We used a machine-learned model to estimate what the named method would give for every value below; these are not calculations or measurements. Some random noise has been added.

The ML-HSE06 result for the binding energy of Al on the Y sublattice immediately neighbouring an interstitial Ag atom in bixbyite Y2O3 (remark: all defects neutral) is 1.81 eV.
The predicted impurity-modified work of separation for an interface holding N impurities at 6.3e14 cm⁻² between Cd(0001) and TiO2-ended cubic perovskite-type BaTiO3(001) (remark: not checked against measurements), using ML-r2SCAN, is 0.0 J/m².
ML-HSE06 puts the pair stabilization energy (energy saved by combining two neutral defects into a neutral complex) for a defect pair in cuprite Cu2O with interstitial Co next to Na at a site normally held by Cu at about 0.57 eV.
The ML-r2SCAN prediction for the segregation energy (minimum dopant energy over interface sites minus its energy within the semiconductor) of substitutional Ge in the interfacial region of NiSi2/Si(110) (remark: an idealized interface) is 0.1 eV.
